Values estimated by a neural network for materials that may not exist (not first-principles results)

| Crystal | Space group | Theory | Modulus of elasticity in shear [GPa] |
|---|---|---|---|
| C11H8N2S | Fd-3m | ML-r2SCAN+rVV10 | 5.5 |
| NdCdGa | #189 | ML-r2SCAN | 45.4 |
| Zr₂Pt₉Au | #123 | ML-r2SCAN | 84 |
| MnNi₅Ge₃ | #193 | ML-r2SCAN | 46.5 |